{"formula": "Ti8CdY7P16", "sg": "P-3", "xc": "ML-r2SCAN", "heat of formation [eV/atom]": -1.4}